# Predictions of a model fitted to DFT for materials that may not exist (not simulated directly)

Calculations on V deposited on 3C-SiC(100) with ML-r²SCAN with HSE06 band edges (remark: this method failed a lab check) yield an n-type SBH of 0.20 eV.
With ML-r2SCAN, we obtain for a-Ta$_{16.9}$Si$_{15.9}$Y$_{2.5}$O$_{38.9}$N$_{25.9}$ (remark: a learned potential made the glass) a ΔE$_{form}$ of -2.14 eV atom⁻¹.
With ML-r²SCAN+rVV10, we obtain for SrLaAgSe$_3$ (space group Pnma, #62) (300 K) an isotopically pure lattice thermal conductivity of 1.19 W/m·K.
With ML-optB86b-vdW, we obtain for LaIn2Te4I (space group P63mc) an estimated E$_{gap}$ of 0.56 eV.
Calculations on a (110) slab of La$_2$SnO$_5$ (space group Cmcm, #63) with ML-r2SCAN yield an ionization potential (IP) of 5.53 eV.
With ML-r2SCAN, we obtain for Ag2Au3Se2 (space group C2/m) a shear modulus of elasticity of 12.0 GPa.
With ML-r²SCAN with HSE06 band edges, we obtain for Co on Mg's site in Mg3AlB2P3N2 (space group P-1) (remark: further charges may be stable) a (0/-1) level relative to the valence band maximum of 1.63 eV.
Calculations on a (100) slab of V$_4$SiAs$_2$ (space group I4/mcm, #140) with ML-r2SCAN yield an electron work function of 4.46 eV.
With ML-r2SCAN, we obtain for the Ta(Ti) alloy at 750 K a grain boundary segregation free energy of -0.40 eV.
Calculations on 1L α-In$_2$Se$_3$ (octahedral In down) supported on NiSi$_2$(110) with ML-r²SCAN+rVV10 with HSE06 band edges (remark: this method failed a lab check) yield an n-type SBH of -0.37 eV.
Calculations on RbPO$_2$(SeO$_4$)·H$_2$O (space group P2$_1$/c, #14) with ML-r2SCAN yield a bulk modulus B of 20.8 GPa.
With ML-r²SCAN+D3, we obtain for amorphous Ga6Si12Te56As26 (remark: a learned potential made the glass) a ΔE$_{form}$ of 0.02 eV atom⁻¹.
With ML-r2SCAN, we obtain for Ag$_8$PtO$_6$ (space group R$\bar{3}$, #148) (300 K) an isotopically pure lattice thermal conductivity of 0.94 W/m·K.
With ML-r²SCAN+rVV10 with HSE06 band edges, we obtain for BaO(100) on a PtO$_2$(110) substrate a VBM of BaO relative to PtO$_2$ of 0.67 eV.
Calculations on Hg$_{11}$Ga$_4$P$_4$Cl$_{16}$ (space group C2/m, #12) with ML-HSE06 yield an estimated E$_{gap}$ of 2.81 eV.
With ML-r2SCAN, we obtain for a (20$\bar{1}$) slab of ZrNb$_5$P$_5$ (space group C2/m, #12) an electron work function of 4.05 eV.